{"formula": "BaHf2Te8Rh2", "sg": "Amm2", "xc": "ML-r2SCAN", "lowest unscreened intraband plasma energy over electric-field directions [eV]": 0.62}